According to ML-r²SCAN+rVV10, from the Fermi surface, Ir2Tb2Y in Immm has a mean plasma frequency of 3.7 eV. According to ML-r²SCAN, CaMg2Pt10SbSn2 in Pm has a plasma frequency of 3.4 eV. At the ML-r²SCAN level, Ti9C6Bi2 in Cm shows a plasma frequency of 2.5 eV. According to ML-r²SCAN, Au6HfNb2 in R-3m has a plasma frequency of 3.6 eV.